formula & symmetry & theory & result \\
\hline
Ba$_2$Ca$_6$Pt & Cmmm & ML-r2SCAN meta-GGA & interband part of Im ε(ω) at a photon energy of 1.5 eV 13 \\
CuV3O8 & P-1 & ML-r2SCAN meta-GGA & max. phonon frequency 989 cm⁻¹ \\